Output of a DFT surrogate for materials that may not exist (not simulated directly)

Calculations on a TaRu/β-Ga2O3 (100) Schottky junction with ML-r2SCAN with HSE06 band edges (remark: this method failed a lab check) yield an n-type Schottky barrier height of 0.4 eV.